Compound; Symmetry; Method; Result
MgRu₆Au₂; P4₂/mnm; ML-DFT (r2SCAN); interband ε2 (0.5 eV) 116
LiY2Rh2CuPbSn; R3m; ML-r2SCAN+rVV10; density 8.63 g/cm³
RbLa₄MgNb₃Pb₃; P1; ML-DFT (r2SCAN); largest longitudinal g 49 mV m/N
Mg₂IrPt₉; P4/mmm; ML-DFT (r2SCAN); volume 15.1 Å³/atom